Surrogate-model predictions

ML-predicted HSE06 gives the Zn_{Ge}–Al_{Ge} center in diamond-cubic germanium (remark: shallow levels aren't counted) a transition level ε(2−/3−) measured from the VBM of 0.52 eV.
ML-HSE06 gives I on O's site next to a vacancy of Hf in HfZrO4 (Pc) (an ordered alloy) (remark: shallow levels aren't counted) a transition level ε(0/−) measured from the VBM of 1.92 eV.